These notes report only estimates from a machine-learned model of what the named methods would give, not calculations or measurements. Some random noise has been added.

Note that the estimated r2SCAN+rVV10 relaxed adhesion energy (work per area to split the interface, minimized over which surface keeps the impurity) for Ir(111) on O-ended PtCoO2(0001) (delafossite structure) with C impurities at 1.0e15 cm⁻² where the two meet (remark: this method has passed no lab check, and failed one on pairs that react) is 1.34 J/m².
The estimated r2SCAN+rVV10 number for the relaxed separation work (lower of the values for leaving the impurity on the film or on the substrate) of the Pd(001)-on-Y2SiO5(-111) (X2 oxyorthosilicate structure) interface carrying Cr impurities at 6.6e14 cm⁻² (remark: this method failed a lab check: a work of adhesion's change between two substrates) is 1.8 J/m².
The table lists the estimated r2SCAN+rVV10 work of separation for an overlayer of CuZn(110) on Co2Si-type Ni2Si(210) with 1/4 ML of F at the buried interface (remark: this method has passed no lab check, and failed one on pairs that react) as about 1.8 J/m2.
The short answer is that the estimated r2SCAN impurity-modified work of separation for an overlayer of In(101) on Ti-ended Ti5Si3(0001) (Mn5Si3 structure) with 12.5 Mg atoms per square nanometre at the buried interface (remark: not checked against measurements) is 1.0 J/m².
The estimated r2SCAN value of the relaxed adhesion energy (work per area to split the interface, minimized over which surface keeps the impurity) for Au(001) in contact with Sc2O3(110) (bixbyite structure) across an interface containing 2.9 atoms/nm² of S (remark: not checked against measurements) is 0.33 J/m2.
Here the relaxed separation work for the NiAl(110)/TiB(101) (FeB structure) junction incorporating 2.9 atoms of Al per square nanometre (remark: this method has passed no lab check, and failed one on pairs that react) is given by estimated r2SCAN+rVV10 as about 2.8 J/m2.
Density functional theory with estimated r2SCAN puts the relaxed separation work for Co(0001) on HfO2(111) (baddeleyite structure) with O at 0.56 monolayer coverage trapped beneath the film (remark: not checked against measurements) at about 0.5 J/m².
For the interface between TiAl(101) and ZrO2(210) (polar orthorhombic hafnia structure) containing Cl at 0.44 monolayer coverage (remark: this method failed a lab check: a work of adhesion's change between two substrates), the estimated r2SCAN+rVV10 relaxed film-substrate work of separation is 0.4 J/m2.
Estimated work of adhesion (energy per area to part the interface into relaxed surfaces, leaving the impurity where the energy is lower) for the Sr(001)/rock salt-type ZrC(001) interface after the addition of F at a dose of 4.9e14 cm^-2 (remark: this method has passed no lab check, and failed one on pairs that react) (estimated r2SCAN+rVV10): 1.2 J/m2.
Note on the Pt(001)/monoclinic tungsten trioxide-type WO3(010) interface with Cl at 1/2 monolayer coverage (remark: this method failed a lab check: a work of adhesion's change between two substrates): work of adhesion (energy per area to part the interface into relaxed surfaces, leaving the impurity where the energy is lower) with estimated r2SCAN+rVV10 is 0.5 J/m².
For a film of Pt(001) on delafossite-type PtCoO2(11-20) with Si at a dose of 1.2e15 cm^-2 at the interface (remark: this method has passed no lab check, and failed one on pairs that react), we find the estimated r2SCAN+rVV10 work of adhesion (energy per area to part the interface into relaxed surfaces, leaving the impurity where the energy is lower) to be 2.9 J/m².
